# Surrogate-model predictions for possibly hypothetical materials (not calculations)

ML-r2SCAN and r2SCAN+rVV10 predicts that LaAsSe3 (space group Pna21) has an electronic contribution to the dielectric constant of 10.9. ML-r²SCAN gives amorphous SiO2/HfO2 with an oxide layer of 75% Rb and 25% Ag (remark: a learned potential made the glass; this method failed a lab check; the HfO2 is largely crystalline) a Vth shift of -1.942 V.